Machine-learning estimates, not calculations

ML-estimated HSE06 hybrid DFT run on m-HfO2, Nb atom occupying a Hf lattice site adjacent to interstitial F (Nb_Hf–F_i) finished: binding energy (positive if they attract) (Nb_Hf(+1) + F_i(-1) → Nb_Hf–F_i(0)) = 0.35 eV
ML-estimated HSE06 hybrid DFT run on 4H-SiC, Sc atom occupying a Si lattice site adjacent to a Ti atom occupying a C lattice site (Sc_Si–Ti_C) finished: binding energy (positive if they attract) (Sc_Si(-1) + Ti_C(0) → Sc_Si–Ti_C(-1)) = 0.09 eV
ML-estimated HSE06 hybrid DFT run on c-In2O3, K atom occupying an In lattice site adjacent to interstitial Li (K_In–Li_i) finished: binding energy (positive if they attract) (between neutral defects) = 2.4 eV
ML-HSE06 hybrid DFT run on rhombohedral perovskite LaAlO3, Sc atom occupying a La lattice site adjacent to a Ta atom occupying a La lattice site (Sc_La–Ta_La) finished: binding energy (positive if they attract) (Sc_La(0) + Ta_La(+2) → Sc_La–Ta_La(+2)) = 0.22 eV
estimated HSE06 hybrid DFT run on wurtzite GaN [P63mc], Be on Ga's site next to interstitial O finished: binding energy (positive if they attract) (Be_Ga(0) + O_i(+1) → Be_Ga–O_i(+1)) = 1.66 eV
ML-estimated HSE06 hybrid DFT run on wurtzite BeO [P63mc], Re on Be's site next to a vacancy of O finished: binding energy (positive if they attract) (Fermi level at the valence band's top) = -3.17 eV
ML-estimated HSE06 hybrid DFT run on monoclinic ZrO2 [No. 14], C atom occupying a Zr lattice site adjacent to a Mo atom occupying a Zr lattice site (C_Zr–Mo_Zr) finished: binding energy (positive if they attract) (C_Zr(-4) + Mo_Zr(-1) → C_Zr–Mo_Zr(-5)) = 0.16 eV
ML-HSE06 hybrid DFT run on tungstenite (WS2) [No. 194], Al atom occupying a W lattice site adjacent to interstitial O (Al_W–O_i) finished: binding energy (positive if they attract) (Fermi level at the conduction band's bottom) = -0.39 eV
ML-estimated HSE06 hybrid DFT run on c-BN, Se atom occupying a N lattice site adjacent to interstitial Mn (Se_N–Mn_i) finished: binding energy (positive if they attract) (Se_N(+1) + Mn_i(+2) → Se_N–Mn_i(+3)) = -1.52 eV
ML-predicted HSE06 hybrid DFT run on wurtzite AlN, I atom occupying a N lattice site adjacent to interstitial vanadium finished: binding energy (positive if they attract) (Fermi level at mid-gap) = -0.74 eV
surrogate HSE06 hybrid DFT run on CuAu-I ordered InGaAs2 [P-4m2], Fe on In's site next to P on As's site, an ordered alloy finished: binding energy (positive if they attract) (Fermi level at the valence band's top) = 0.1 eV
estimated HSE06 hybrid DFT run on Si-I, Be at a substitutional site adjacent to Zn at a substitutional site (Be_Si–Zn_Si) finished: binding energy (positive if they attract) (Be_Si(-2) + Zn_Si(+1) → Be_Si–Zn_Si(-1)) = 1.3 eV
ML-HSE06 hybrid DFT run on α-Al2O3 [R-3c], Ge on Al's site next to Sn on Al's site finished: binding energy (positive if they attract) (between neutral defects) = 1.45 eV
surrogate HSE06 hybrid DFT run on α-quartz SiO2, Ga atom occupying an O lattice site adjacent to an Y atom occupying a Si lattice site (Ga_O–Y_Si) finished: binding energy (positive if they attract) (Fermi level at mid-gap) = 2.57 eV
ML-HSE06 hybrid DFT run on rutile TiO2 [No. 136], Ge atom occupying a Ti lattice site adjacent to a Mg atom occupying a Ti lattice site (Ge_Ti–Mg_Ti) finished: binding energy (positive if they attract) (Ge_Ti(0) + Mg_Ti(0) → Ge_Ti–Mg_Ti(0)) = 0.17 eV
ML-estimated HSE06 hybrid DFT run on zinc-blende GaAs [F-43m], Al on Ga's site next to In on Ga's site finished: binding energy (positive if they attract) (Fermi level at mid-gap) = -0.01 eV
ML-estimated HSE06 hybrid DFT run on hexagonal La2O3 [P-3m1], C on O's site next to S on O's site finished: binding energy (positive if they attract) (between neutral defects) = 1.29 eV
surrogate HSE06 hybrid DFT run on β-Si3N4 [P63/m], La on Si's site next to Na on Si's site finished: binding energy (positive if they attract) (Fermi level at the valence band's top) = 1.57 eV
estimated HSE06 hybrid DFT run on rutile SnO2 [P42/mnm], P on Sn's site next to Re on Sn's site finished: binding energy (positive if they attract) (Fermi level at the conduction band's bottom) = 0.04 eV
ML-HSE06 hybrid DFT run on monoclinic InGaZnO4 [No. 10], W atom occupying an In lattice site adjacent to a W atom occupying a Zn lattice site (W_In–W_Zn), an ordered alloy finished: binding energy (positive if they attract) (W_In(+2) + W_Zn(+2) → W_In–W_Zn(+4)) = -0.96 eV
surrogate HSE06 hybrid DFT run on wurtzite ZnO [No. 186], Al atom occupying a Zn lattice site adjacent to interstitial vanadium finished: binding energy (positive if they attract) (Al_Zn(+1) + vanadium_i(+3) → Al_Zn–vanadium_i(+4)) = -1.56 eV
surrogate HSE06 hybrid DFT run on beta-Ga2O3 [No. 12], As atom occupying an O lattice site adjacent to interstitial H (As_O–H_i) finished: binding energy (positive if they attract) (As_O(+5) + H_i(+1) → As_O–H_i(+6)) = -1.33 eV
ML-HSE06 hybrid DFT run on 2H-WSe2, La atom occupying a W lattice site adjacent to a vacant Se site (La_W–Va_Se) finished: binding energy (positive if they attract) (La_W(0) + v_Se(0) → La_W–v_Se(0)) = 1.22 eV
estimated HSE06 hybrid DFT run on cubic CaF2 [No. 225], As atom occupying a F lattice site adjacent to a S atom occupying a F lattice site (As_F–S_F) finished: binding energy (positive if they attract) (Fermi level at the conduction band's bottom) = 0.08 eV